Machine-learning estimates, not calculations

Compound  Method  Remark  Work of separation [J/m²]
Fm-3m YH2(110) on I4/mcm Hf2Ge(112)  ML-predicted r2SCAN+rVV10  -  2.3
cubic CdSe(110) with an IrO2(100) overlayer  ML-predicted r2SCAN+rVV10  this method failed a lab check: work of separation  1.2